Surrogate-model predictions

RbDyS₂(0001) [R3̄m] grown on Ga₂Te₅(100) [I4/m] / surrogate r2SCAN+rVV10 / work of separation (WoS): 0.3 J/m2
NbB(111) [Cmcm] grown on Li(110) [Im3̄m] / surrogate r2SCAN+rVV10 / work of separation (WoS): 2.2 J/m2
Ti₃O(101̄0) [P3̄1c] grown on Ta₂N(101̄0) [P3̄1m] / surrogate r2SCAN+rVV10 / work of separation (WoS): 5.7 J/m2
WSi₂(001) [I4/mmm] grown on Ni₃Ge(100) [Pm3̄m] / surrogate r2SCAN+rVV10 / work of separation (WoS): 5.7 J/m2
Pm-3m YPt3(100) on P21/m Ir4Si5(001) / surrogate r2SCAN+rVV10 / work of separation (WoS): 4.8 J/m2
Ce(111)/GaPO₄(011̄2) interface / surrogate r2SCAN+rVV10 (remark: this method failed a lab check: a work of adhesion's change between two substrates) / interfacial cleavage energy: 2.3 J/m2
Mn₂Au(110) [I4/mmm] grown on LaCuO₂(011̄2) [R3̄m] / surrogate r2SCAN+rVV10 (remark: this method failed a lab check: work of separation) / work of separation (WoS): 1.2 J/m2
Ho(101̄1) [P6₃/mmc] grown on TaB₂(0001) [P6/mmm] / surrogate r2SCAN+rVV10 / work of separation (WoS): 4.3 J/m2
Fd-3m MgCu2(111) on Fm-3m NiSi2(111) / surrogate r2SCAN+rVV10 / work of separation (WoS): 2.8 J/m2
Pm-3m Sc3InN(110) on R-3m KYS2(10-14) / surrogate r2SCAN+rVV10 (remark: this method failed a lab check: work of separation) / work of separation (WoS): 1.1 J/m2
Zn(0001) [P6₃/mmc] grown on NaLuS₂(101̄4) [R3̄m] / surrogate r2SCAN+rVV10 (remark: this method failed a lab check: work of separation) / work of separation (WoS): 0.6 J/m2
P63/mmc Ti3SiC2(0001) on I4/mmm OsAl2(101) / surrogate r2SCAN+rVV10 (remark: this method failed a lab check: work of separation) / work of separation (WoS): 3.8 J/m2
Ca(001)/Ga-ended Ti₂GaC(0001) interface / surrogate r2SCAN+rVV10 (remark: this method has passed no lab check, and failed one on pairs that react) / interfacial cleavage energy: 1.9 J/m2
Im-3m Li(100) on Pnnm FeAs2(010) / surrogate r2SCAN+rVV10 (remark: this method failed a lab check: work of separation) / work of separation (WoS): 1.9 J/m2
Pnma TiB(001) on P6/mmm VB2(10-12) / surrogate r2SCAN+rVV10 / work of separation (WoS): 6.5 J/m2
Ir(001) on RhSi(001) (FeSi structure) / surrogate r2SCAN+rVV10 (remark: this method has passed no lab check, and failed one on pairs that react) / interfacial cleavage energy: 4.2 J/m2
Pm-3m PbTiO3(100) on Fd-3m ZnAl2O4(100) / surrogate r2SCAN+rVV10 / work of separation (WoS): 2.4 J/m2
Ir₃Si(001) [I4/mcm] grown on MnPd(001) [P4/mmm] / surrogate r2SCAN+rVV10 / work of separation (WoS): 4.7 J/m2
MoC(101̄0) [P6̄m2] grown on TaAs₂(101̄) [C2/m] / surrogate r2SCAN+rVV10 / work of separation (WoS): 2 J/m2
P63/mmc Ti(10-10) on Pm-3m LuMg(111) / surrogate r2SCAN+rVV10 / work of separation (WoS): 3.1 J/m2
GeSe(100) [Pnma] grown on SmSI(0001) [R3̄m] / surrogate r2SCAN+rVV10 / work of separation (WoS): 0.2 J/m2
Re(101̄1) [P6₃/mmc] grown on RbAu(110) [Pm3̄m] / surrogate r2SCAN+rVV10 (remark: this method failed a lab check: work of separation) / work of separation (WoS): 1.7 J/m2
P63/mmc Ti(0001) on Cmcm ZrGe2(001) / surrogate r2SCAN+rVV10 / work of separation (WoS): 3.7 J/m2
NiAl(110)/MoSi₂(110) interface / surrogate r2SCAN+rVV10 (remark: this method has passed no lab check, and failed one on pairs that react) / interfacial cleavage energy: 3.4 J/m2
Nb(110) [Im3̄m] grown on AlSb(100) [F4̄3m] / surrogate r2SCAN+rVV10 (remark: this method failed a lab check: work of separation) / work of separation (WoS): 2.5 J/m2
TiSe₂(0001) [P3̄m1] grown on Nb₃Te(111) [Pm3̄n] / surrogate r2SCAN+rVV10 / work of separation (WoS): 2.2 J/m2
HfN(100) [Fm3̄m] grown on La(0001) [P6₃/mmc] / surrogate r2SCAN+rVV10 / work of separation (WoS): 2.1 J/m2
Ta₃B₂(111) [P4/mbm] grown on AgInS₂(110) [I4̄2d] / surrogate r2SCAN+rVV10 (remark: this method failed a lab check: work of separation) / work of separation (WoS): 2.8 J/m2
NiAl(110) [Pm3̄m] grown on CdS(101̄0) [P6₃mc] / surrogate r2SCAN+rVV10 (remark: this method failed a lab check: work of separation) / work of separation (WoS): 1.2 J/m2
Ag(110) [Fm3̄m] grown on Cu(111) [Fm3̄m] / surrogate r2SCAN+rVV10 / work of separation (WoS): 2.3 J/m2
Rh(001)/MgO(001) interface / surrogate r2SCAN+rVV10 (remark: this method failed a lab check: a work of adhesion's change between two substrates) / interfacial cleavage energy: 1.2 J/m2
ZrTe(112̄0) [P6̄m2] grown on Ag₂SiS₃(101̄) [P2₁/c] / surrogate r2SCAN+rVV10 (remark: this method failed a lab check: work of separation) / work of separation (WoS): 1 J/m2